ordered Mg0.5Zn0.5Se (#7); ML-r2SCAN; vibrational free energy (50 K) 31 meV/atom
Mg2Cu3NiO6 (Pmmn); ML-r2SCAN+U; vibrational free energy (50 K) 63 meV/atom